Surrogate-model predictions

crystal	space group	system	functional	remark	result
4H-SiC	-	nearest-neighbor pair of a fluorine atom at an interstitial site and a magnesium atom occupying a silicon site	ML-predicted HSE06	shallow levels aren't counted	transition level above valence band (-1/-3) 2.28 eV
hafnon, HfSiO4	-	La_Hf-Be_i complex	ML-HSE06	-	stabilization energy of the pair in La_Hf(-1) + Be_i(+2) → La_Hf–Be_i(+1) 1.04 eV
w-AlN	-	B at a site normally held by Al with Sn substituting for Al as its nearest neighbour	ML-predicted HSE06	-	binding energy (Fermi level at the conduction band's bottom) 0.72 eV
SiO2	P3221	migration of interstitial F, α-quartz, charge +1	surrogate HSE06	-	migration barrier 1.63 eV
C	Fd-3m	Cl on C's site next to Pt on C's site	surrogate HSE06	-	energy lowering upon pairing, Cl_C(+2) + Pt_C(0) → Cl_C–Pt_C(+2) 3.15 eV
α-Al2O3	-	single Li atom replacing Al as a nearest neighbour of one Si atom in place of a host Al atom	ML-predicted HSE06	shallow levels aren't counted	transition level above valence band (+2/+1) 0.41 eV
BN	F-43m	Ca(B) diffusing via V(B) [-4], zinc-blende	surrogate HSE06	-	migration barrier 3.48 eV
GaAs	-	Mn(Ga) diffusing via V(Ga) in charge state +1, zinc-blende	ML-predicted HSE06	-	migration enthalpy 2.32 eV
hexagonal La2O3	-	Y substituting for La adjacent to Li occupying one La site	ML-HSE06	shallow levels aren't counted	location of ε(0/-2) above the valence band edge 1.37 eV
bixbyite In2O3	-	As substituting for O next to a Sn atom occupying an In site	ML-predicted HSE06	-	energy lowering upon pairing, As_O(+5) + Sn_In(+1) → As_O–Sn_In(+6) -1.53 eV
bulk 2H-MoS2	-	nearest-neighbor pair of In substituting for Mo and Hf substituting for Mo	ML-predicted HSE06	shallow levels aren't counted	charge transition level (-1/-2) below the conduction band minimum 1.05 eV
zinc-blende ZnS	F-43m	Na_Zn-Sc_Zn complex	surrogate HSE06	-	binding energy of the pair in charge state 0 0.5 eV
monoclinic HfO2	P21/c	extra N atom between lattice sites in the first coordination shell of Al at a site normally held by Hf	surrogate HSE06	-	association energy for Al_Hf(-1) + N_i(+1) → Al_Hf–N_i(0) 1.38 eV
HfZrO4	Pc	single Cu atom replacing Zr paired with W on the Hf sublattice at nearest-neighbour distance, an ordered alloy	ML-HSE06	shallow levels aren't counted	location of ε(-3/-4) above the valence band edge 5.1 eV
diamond cubic Si	Fd-3m	1NN complex of one Sr atom in place of a host Si atom with the Au-on-Si substitution	ML-predicted HSE06	-	Fermi-level-dependent binding energy at the valence band's top 1.76 eV
zinc-blende BAs	-	Cu on B's site next to F on As's site	estimated HSE06	-	binding energy (positive if they attract) (Fermi level at mid-gap) 2.88 eV
In0.5Ga0.5As, with In and Ga in alternate (001) planes (the real alloy is mostly random)	-	complex of Mg substituting for In and a H_i interstitial	ML-HSE06	-	equilibrium binding energy at the valence band's top 0.54 eV
2H-WSe2	P63/mmc	nearest-neighbour configuration of substitutional B on the W site and the Zn_W substitutional defect	estimated HSE06	-	binding energy of the complex formed via B_W(0) + Zn_W(0) → B_W–Zn_W(0) 0.74 eV
crystalline InGaZnO4, with Ga and Zn ordered in rows	-	Zn at a Ga site beside Be on the Ga site	ML-estimated HSE06	-	complex binding energy, Be_Ga(-1) + Zn_Ga(-1) → Be_Ga–Zn_Ga(-2) -0.34 eV
orthorhombic Si2N2O	-	La on Si's site next to interstitial Cr	ML-HSE06	-	defect-pair binding energy for La_Si(-1) + Cr_i(0) → La_Si–Cr_i(-1) 0.56 eV
wurtzite ZnO	P63mc	C occupying one Zn site as a nearest neighbour of the Cl_O substitutional defect	ML-estimated HSE06	-	energy released by the reaction C_Zn(0) + Cl_O(+1) → C_Zn–Cl_O(+1) 1 eV
fluorite CaF2	-	Be replacing a Ca atom paired with a Mn_i interstitial	surrogate HSE06	-	binding energy for Be_Ca(0) + Mn_i(+3) → Be_Ca–Mn_i(+3) 1.57 eV
germanium	-	As on Ge's site next to interstitial C	ML-estimated HSE06	-	binding energy (positive if they attract) (Fermi level at the valence band's top) 0.17 eV
alpha-GaN	-	first-neighbour pair formed by substitutional Nb on the Ga site and a single W atom replacing Ga	ML-predicted HSE06	-	binding energy (Fermi level at the conduction band's bottom) 0.67 eV